Estimates, from a fitted model

For each compound: ML-estimated highest phonon frequency [cm⁻¹]; ML-estimated enthalpy of formation [eV/atom]
RbIr<sub>2</sub>Au: 227 0.05
Ga<sub>2</sub>P<sub>2</sub>Sr: 342 -0.82
Ca<sub>3.9</sub>Sr<sub>0.1</sub>Ta<sub>2</sub>O<sub>9</sub>: 815 -3.36
Pr<sub>2</sub>SbO<sub>2</sub>: 440 -2.81
K2Sr2Ti3MnO11: 813 -2.99
La<sub>0.08</sub>Tb<sub>1.92</sub>MnNiSe<sub>6</sub> (P2<sub>1</sub>/c): 242 -1.31
SrFCl<sub>0.65</sub>Br<sub>0.35</sub>: 331 -3.53
CaRu<sub>0.94</sub>Pt<sub>0.06</sub>O<sub>3</sub>: 660 -2.08
KCr(SiO3)2: 1050 -2.83
GdPt<sub>3</sub>B<sub>0.86</sub>Sn<sub>0.14</sub>: 481 -0.87
dibromine monoxide: 641 -0.01
Sm1.95Fe0.05O3: 582 -3.72
B<sub>2</sub>CCo<sub>2</sub>Y: 1079 -0.49
Na<sub>2</sub>ReF<sub>6</sub>: 640 -2.65
rubidium hexafluorophosphate: 849 -3.00
BaSrSiO<sub>4</sub>: 950 -3.40
Re<sub>3</sub>Ni<sub>0.1</sub>B<sub>0.9</sub>: 480 -0.19
K<sub>2</sub>WF<sub>6</sub>: 613 -2.91
cesium tetrabromogallate: 269 -1.50
CuTi1.17Mn0.83S4: 376 -1.11
Cl<sub>17</sub>Fe<sub>12</sub>O<sub>6</sub>: 610 -1.29
CrH3O3: 2991 -1.51
CuV2CO8: 1494 -1.88
LuTe4Pd: 186 -0.74